| compound | symmetry | system | theory | remark | result |
|---|---|---|---|---|---|
| LaZr10Sc | #166 | - | ML-r2SCAN meta-GGA | - | unscreened plasma frequency 2.84 eV |
| Si26.7Sr9.9O63.4 glass | - | - | ML-HSE06 hybrid DFT | a learned potential made the glass | predicted Eg (with band tails) 5.39 eV |
| amorphous Si79Bi15Ti6 oxide | - | - | ML-r2SCAN+rVV10 | a learned potential made the glass | volumetric mass density 3.21 g/cm^3 |
| amorphous SrTiO3/In2AsP interface | - | - | ML-r2SCAN with hybrid band edges | a learned potential made the glass; this method failed a lab check | electron barrier from In2AsP into SrTiO3 2.75 eV |
| tetragonal TaAs (001)/monoclinic AlNbO4 (001) | - | - | ML-r2SCAN+rVV10 with HSE06 band edges | this method failed a lab check | Schottky barrier to the conduction band 0.60 eV |
| YMnSbO6 | #163 | - | ML-HSE06 hybrid DFT | - | predicted band gap 4.23 eV |
| V3Si on amorphous SiO2 | - | - | ML-r2SCAN meta-GGA | a learned potential made the glass | unrelaxed work of separation 1.43 J/m² |
| Sc4PdCu3(201) slab | #123 | - | ML-r2SCAN meta-GGA | - | E_surf 1.48 J/m² |
| Zr6Ag5Bi | Immm | - | ML-r2SCAN meta-GGA | - | predicted band gap 0.00 eV |
| Mg3SeS2 | #71 | Cr_Mg | ML-r2SCAN with HSE06 band edges | further charges may be stable | transition level ε(-/0) measured from the VBM 2.84 eV |
| MgV2O6 | C2/m | Cl on O's site, in the growth that favours it most | ML-r2SCAN with HSE06 band edges | further charges may be stable | defect formation enthalpy with the Fermi energy at midgap 0.63 eV |
| InAs1−xSbx (x = 0.0625)/AlAs1−xSbx (x = 0.25) heterojunction on a (001) In0.125Al0.875Sb substrate | - | - | ML-HSE06 + SOC | this method failed a lab check | hole barrier from InAs0.9375Sb0.0625 into AlAs0.75Sb0.25 0.04 eV |
| Ca4GeP4 | #137 | H_i | ML-r2SCAN with HSE06 band edges | further charges may be stable | transition level ε(0/+) measured from the VBM 0.76 eV |
| Zr2OSe3 | #166 | - | ML-GW (G0W0 from r2SCAN) | - | predicted band gap 1.45 eV |
| orthorhombic PbZrO3 (100) with a tetragonal InBi (001) overlayer | - | - | ML-r2SCAN+rVV10 | this method failed a lab check | work per unit area to separate the interface into two free surfaces 0.37 J/m² |
| GaVO4 (gallium vanadate) | #20 | (101) face | ML-r2SCAN meta-GGA | - | IP 8.11 eV |